Within ML-r2SCAN, Pu2O2Se (P-3m1) is found to have a hydrostatic bulk modulus of 98 GPa. Within ML-r2SCAN, Cu4HgZnRa2S8 (Amm2) is found to have a hydrostatic bulk modulus of 52 GPa. Within ML-r2SCAN, Y4MgFeCu6Ni6 (P1) is found to have a hydrostatic bulk modulus of 113 GPa. Within ML-r2SCAN, Pt2Ir (Fd-3m) is found to have a hydrostatic bulk modulus of 302 GPa. Cu2AgZn3 (P4/mmm) was studied in ML-r2SCAN, where its hydrostatic bulk modulus equals 123 GPa. Pd2AgBi (Pmma) was studied in ML-r²SCAN+rVV10, where its hydrostatic bulk modulus equals 112 GPa. Y3Pt3Bi4 (I-43d) was studied in ML-r²SCAN+rVV10, where its hydrostatic bulk modulus equals 94 GPa. BiCuO3 (Pnma) was studied in ML-r2SCAN, where its hydrostatic bulk modulus equals 47 GPa. Ba2H3At (P-3m1) was studied in ML-r2SCAN, where its hydrostatic bulk modulus equals 29 GPa. Within ML-r2SCAN, Zr3AgC2 (P63/mmc) is found to have a hydrostatic bulk modulus of 142 GPa. LaKMn (Immm) was studied in ML-r2SCAN, where its hydrostatic bulk modulus equals 13 GPa. Sr2Ag2HfO5 (C2/m) was studied in ML-r2SCAN, where its hydrostatic bulk modulus equals 84 GPa. Within ML-r²SCAN+rVV10, CsKMg2P2 (P4mm) is found to have a hydrostatic bulk modulus of 30 GPa. Hf2CrGa2 (P4/mbm) was studied in ML-r2SCAN, where its hydrostatic bulk modulus equals 124 GPa. C2H6P6O2 (P6322) was studied in ML-r²SCAN+rVV10, where its hydrostatic bulk modulus equals 16 GPa. Within ML-r2SCAN, La3AlCrS7 (P21) is found to have a hydrostatic bulk modulus of 60 GPa. Within ML-r2SCAN, Gd16Ir4Ga4O (F-43m) is found to have a hydrostatic bulk modulus of 69 GPa. Within ML-r2SCAN, In3Pb2S2 (C2/m) is found to have a hydrostatic bulk modulus of 32 GPa. Ca2AgZn2 (C2/c) was studied in ML-r2SCAN, where its hydrostatic bulk modulus equals 43 GPa. Within ML-r2SCAN, Hf6MnFe5 (Immm) is found to have a hydrostatic bulk modulus of 177 GPa. Within ML-r2SCAN, Ti4AgSnN2 (Ibam) is found to have a hydrostatic bulk modulus of 154 GPa. Os3IrC4 (Immm) was studied in ML-r2SCAN, where its hydrostatic bulk modulus equals 329 GPa. SnRhNbO6 (P42nm) was studied in ML-r²SCAN+U, where its hydrostatic bulk modulus equals 227 GPa. Within ML-r2SCAN, Sc3IrPdAgIn3 (P-6) is found to have a hydrostatic bulk modulus of 101 GPa. Within ML-r2SCAN, Hf3MgN (Cmcm) is found to have a hydrostatic bulk modulus of 128 GPa. Within ML-r2SCAN, Cu3GaCr8Se16 (R3m) is found to have a hydrostatic bulk modulus of 79 GPa. Within ML-r2SCAN, Ca3ZrTi2N6 (C2/m) is found to have a hydrostatic bulk modulus of 186 GPa. Within ML-r²SCAN+rVV10, Tl3AsSe3 (P213) is found to have a hydrostatic bulk modulus of 22 GPa. Ag3Ir4Zn (Cm) was studied in ML-r2SCAN, where its hydrostatic bulk modulus equals 192 GPa. Y2AgC (Cmcm) was studied in ML-r2SCAN, where its hydrostatic bulk modulus equals 81 GPa. Within ML-r²SCAN+rVV10, copper monoselenide (R-3m) is found to have a hydrostatic bulk modulus of 42 GPa. Within ML-r2SCAN, Sr3Hf (P4/mmm) is found to have a hydrostatic bulk modulus of 18 GPa.